Surrogate-model predictions

| Compound | Case | Method | Reaction energy gain for Y_Al(0) + H_i(+1) → Y_Al–H_i(+1) [eV] |
|---|---|---|---|
| α-Al2O3 | interstitial H adjacent to one Y atom in place of a host Al atom | ML-estimated HSE06 | 0.31 |